| Formula | Symmetry | Functional | Direct absorption coefficient at 589 nm [per μm] |
|---|---|---|---|
| H2UTe4O12 | C2/c | ML-r²SCAN shifted to the HSE06 gap | 0.0 |
| Mg14ZnVO16 | Pmmm | ML-r²SCAN+U shifted to the HSE06 gap | 0.0 |
| Y2O(AsO4) | P-1 | ML-r²SCAN shifted to the HSE06 gap | 0.0 |
| FrKCrO4 | C2/c | ML-r²SCAN shifted to the HSE06 gap | 0.0 |
| W2PuO6 | Pnnm | ML-r²SCAN+U shifted to the HSE06 gap | 21.9 |
| Rb3Al2Bi3 | Cmcm | ML-r²SCAN shifted to the HSE06 gap + spin-orbit coupling | 26.7 |
| Cs2CdVBr6 | Fm-3m | ML-r²SCAN+U+rVV10 shifted to the HSE06 gap | 0.0 |
| MnGdIO6 | P-31c | ML-r²SCAN shifted to the HSE06 gap | 0.0 |
| RaSm2SeO5 | P4/mbm | ML-r²SCAN shifted to the HSE06 gap | 0.0 |
| C6H10CuN8Te6 | P-1 | ML-r²SCAN+rVV10 shifted to the HSE06 gap | 5.2 |
| Nd2Mn3Tl3Cr12S28 | I-4m2 | ML-r²SCAN shifted to the HSE06 gap | 6.6 |
| Ta2O(PO4) | C2/c | ML-r²SCAN shifted to the HSE06 gap | 6.3 |